Machine-learning estimates, not calculations

{"formula": "C15 YNi2(111) grown on tetragonal AlInAs2(001) [zincblende (100)]", "xc": "ML-predicted r²SCAN+rVV10", "remark": "this method failed a lab check: work of separation", "work of separation (WoS) [J/m^2]": 3.01}